Estimated by a model fitted to DFT

4H-SiC (space group P63mc), Zn at a site normally held by C paired with interstitial Cl at nearest-neighbour distance / surrogate HSE06 (remark: shallow levels aren't counted) / distance of the +2/+1 level below the conduction band: 2.9 eV